Estimated by a model fitted to DFT

According to ML-HSE06, Na atom at an interstitial site, q = +1 in monoclinic ZrO2 has a migration barrier of 2.31 eV.
According to ML-estimated HSE06, a complex of the B_C substitutional defect and substitutional Si on the C site at nearest-neighbour separation in cubic diamond (C) has a binding energy of the pair in charge state +1 of 0.58 eV.
At the estimated HSE06 level, N on the O site next to a H atom at an interstitial site in rutile SnO2 shows a fixed-charge binding energy for N_O(-1) + H_i(+1) → N_O–H_i(0) of 1.56 eV.
At the estimated HSE06 level, a complex of Y in place of one Si atom and a F_i interstitial in α-quartz SiO2 (remark: shallow levels aren't counted) shows a transition level above valence band (+1/0) of 0.98 eV.
According to ML-r2SCAN, Mn migration by the interstitial mechanism in Ga2O3 (space group C2/m) (β-phase, charge 0) has an energy barrier for diffusion (excluding formation) of 0.11 eV.
At the surrogate HSE06 level, As interstitial with charge +3 in polar orthorhombic HfO2 shows a migration barrier of 2.28 eV.
At the ML-predicted HSE06 level, the 1NN complex of Si occupying one O site with the Fe-on-Al substitution in α-Al2O3 (remark: shallow levels aren't counted) shows an energy of the -3/-4 transition below the conduction band bottom of 0.1 eV.
According to estimated HSE06, Y in place of one Si atom beside Sn replacing a Zr atom in zircon, ZrSiO4 has a binding energy associated with Sn_Zr(0) + Y_Si(-1) → Sn_Zr–Y_Si(-1) of 0.35 eV.
At the ML-HSE level, a Sn-for-Si substitution next to a vanadium-for-C substitution in 4H-SiC (remark: shallow levels aren't counted) shows a (0/−1) charge transition level above the VBM of 2.66 eV.
According to surrogate r2SCAN, the -2 state of the Si interstitial in AlN (space group P63mc) (wurtzite) has a rate-limiting migration barrier of 1.34 eV.
According to estimated HSE06, the Be_Cd substitutional defect directly beside an extra Ni atom between lattice sites in zinc-blende CdTe has a neutral-state association energy of 0.16 eV.
At the estimated HSE06 level, Si on In's site next to interstitial Ni in bixbyite In2O3 shows a binding energy (positive if they attract) (between neutral defects) of 0.65 eV.
At the ML-predicted HSE06 level, Mg at a site normally held by Ge directly beside substitutional Ti on the Ge site in α-quartz GeO2 (space group P3121) shows a stabilization energy of the pair in Mg_Ge(0) + Ti_Ge(0) → Mg_Ge–Ti_Ge(0) of 0.7 eV.
At the ML-HSE06 level, Cl(i) carrying total charge -1 in Ge (diamond-cubic) shows a migration enthalpy of 1.23 eV.
At the ML-HSE06 level, the Cr interstitial and S at a site normally held by O side by side in HfZrO4 (space group Pc) (an ordered alloy) shows a binding energy (positive if they attract) (S_O(0) + Cr_i(0) → S_O–Cr_i(0)) of 0.57 eV.
At the ML-predicted HSE06 level, C on Si's site next to Fe on Si's site in β-Si3N4 shows a Fermi-level-dependent binding energy at the valence band's top of 0.44 eV.